Values estimated by a neural network for materials that may not exist (not simulated directly)

crystal  symmetry  case  functional  remark  transition level above valence band (0/-1) [eV]
Sr4RhTaO8  Cmmm  W on Ta's site  ML-DFT-HSE06  further charges may be stable  2.99
sodium scandium uranium selenide (Na3Sc2USe6)  C2/m  Zr on the Sc site  ML-DFT-HSE06  further charges may be stable  1.39
Mg3V2O8  R-3m  Li on Mg's site  ML-DD-RSH-CAM  further charges may be stable  1.87
mercury beryllium selenide (HgBeSe2)  I-42d  Be vacancy  ML-r²SCAN with HSE06 band edges  further charges may be stable  0.58
Tm2Lu3Sc3TeO15  P4_2/mnm  F on the O site  ML-r²SCAN with HSE06 band edges  further charges may be stable; 4f levels left out  3.59
CaNaSbTe3  P2_1/m  Sb antisite on the Ca site  ML-DFT-HSE06  further charges may be stable  1.07
barium chromium nitride (Ba3CrN4)  Pnma  Mn on the Cr site  ML-DFT-HSE06  further charges may be stable  1.54
MgZnTeSe  R3m  Ni on the Mg site  ML-DFT-HSE06  further charges may be stable  1.38
PtP2O6  Pmna  C on the O site  ML-DFT-HSE06  further charges may be stable  2.07
AgPbSbTe3  P3m1  N on the Te site  ML-r²SCAN with HSE06 band edges  further charges may be stable  0.00
cadmium tetraphosphide  P2_1/c  Si on the P site  ML-r²SCAN with HSE06 band edges  further charges may be stable  0.00
Ga2TeSe  P-6m2  Te vacancy  ML-r²SCAN with HSE06 band edges  further charges may be stable  0.61
Cd2AsCl2  P21/c  Se on Cl's site  ML-r²SCAN+rVV10 with HSE06 band edges  further charges may be stable  0.06
cobalt indium aluminum oxide (Co2InAlO6)  P-1  Al antisite on the Co site  ML-DFT-HSE06  further charges may be stable  3.24
Ag2Ga2SeO3  C2  Se vacancy  ML-DD-RSH-CAM  further charges may be stable  2.03
magnesium carbonate  R-3c  Co on the O site  ML-DFT-HSE06  further charges may be stable  5.00